Estimated by a model fitted to DFT

cubic Cu(111)/trigonal CdAs$_{2}$O$_{6}$(10$\bar{1}$0) | ML-r2SCAN+rVV10 (remark: this method failed a lab check: work of separation) | interfacial work of separation: 1.8 J/m^2
P63/mmc ScTe(10-10) on Amm2 La4O4Se3(100) | ML-r2SCAN+rVV10 (remark: this method failed a lab check: work of separation) | interfacial work of separation: 0.9 J/m^2
Pm-3m TiRe(110) on P-3m1 Ag2F(01-11) | ML-r2SCAN+rVV10 | interfacial work of separation: 3 J/m^2
Ga(010) in contact with TaSi$_{2}$(11$\bar{2}$1) (C40 structure) | ML-r2SCAN+rVV10 (remark: this method has passed no lab check, and failed one on pairs that react) | interfacial work of separation: 2.2 J/m^2
P63/mcm Hf5Al3N(10-10) on Pa-3 RuS2(100) | ML-r2SCAN+rVV10 (remark: this method failed a lab check: work of separation) | interfacial work of separation: 2.8 J/m^2
cubic Ag(110)/orthorhombic CaAg(010) | ML-r2SCAN+rVV10 | interfacial work of separation: 1.9 J/m^2
Bi(0001) in contact with TaB(101) (CrB structure) | ML-r2SCAN+rVV10 (remark: this method has passed no lab check, and failed one on pairs that react) | interfacial work of separation: 1.5 J/m^2
orthorhombic TiGe$_{2}$(111)/tetragonal SrS$_{2}$(100) | ML-r2SCAN+rVV10 (remark: this method failed a lab check: work of separation) | interfacial work of separation: 0.8 J/m^2
cubic Yb(100)/orthorhombic IrGe(001) | ML-r2SCAN+rVV10 | interfacial work of separation: 3 J/m^2
trigonal NiTe$_{2}$(0001)/orthorhombic BaAu$_{2}$P$_{4}$(011) | ML-r2SCAN+rVV10 (remark: this method failed a lab check: work of separation) | interfacial work of separation: 0.7 J/m^2
cubic PrMg(110)/orthorhombic YGe(111) | ML-r2SCAN+rVV10 | interfacial work of separation: 1.7 J/m^2
Y(0001) on MoSi2(001) (molybdenum disilicide structure) | ML-r2SCAN+rVV10 (remark: this method has passed no lab check, and failed one on pairs that react) | interfacial work of separation: 3.8 J/m^2
rhombohedral InBO$_{3}$(10$\bar{1}$1)/orthorhombic Ca$_{2}$SiO$_{4}$(010) | ML-r2SCAN+rVV10 | interfacial work of separation: 2.1 J/m^2
C2/m Nb2Se(001) on P21/c LaVO4(010) | ML-r2SCAN+rVV10 (remark: this method failed a lab check: work of separation) | interfacial work of separation: 1 J/m^2
P63/mcm Hf5Ge3(10-10) on Fm-3m KH(110) | ML-r2SCAN+rVV10 (remark: this method failed a lab check: work of separation) | interfacial work of separation: 1.3 J/m^2
orthorhombic TiSi(001)/tetragonal HfH$_{2}$(112) | ML-r2SCAN+rVV10 | interfacial work of separation: 2.4 J/m^2
hexagonal YCo$_{5}$(0001)/tetragonal BaHCl(001) | ML-r2SCAN+rVV10 (remark: this method failed a lab check: work of separation) | interfacial work of separation: 0.7 J/m^2
cubic LaMg$_{3}$(110)/cubic RbH(110) | ML-r2SCAN+rVV10 (remark: this method failed a lab check: work of separation) | interfacial work of separation: 0.7 J/m^2
tetragonal Hf$_{2}$Si(101)/rhombohedral CaGa$_{2}$As$_{2}$(10$\bar{1}$4) | ML-r2SCAN+rVV10 (remark: this method failed a lab check: work of separation) | interfacial work of separation: 2 J/m^2
monoclinic Ga$_{4}$GeO$_{8}$(001)/cubic KCl(100) | ML-r2SCAN+rVV10 | interfacial work of separation: 0.5 J/m^2
tetragonal Pa(101)/hexagonal NiSb(10$\bar{1}$0) | ML-r2SCAN+rVV10 | interfacial work of separation: 3 J/m^2
trigonal Ti$_{2}$O(0001)/orthorhombic HfSi$_{2}$(010) | ML-r2SCAN+rVV10 | interfacial work of separation: 5.1 J/m^2
tetragonal Cu$_{2}$CdSnS$_{4}$(001)/cubic Co$_{3}$O$_{4}$(100) | ML-r2SCAN+rVV10 | interfacial work of separation: 1.5 J/m^2
cubic Rb$_{2}$SnCl$_{6}$(111)/rhombohedral RbDyO$_{2}$(0001) | ML-r2SCAN+rVV10 | interfacial work of separation: 0.3 J/m^2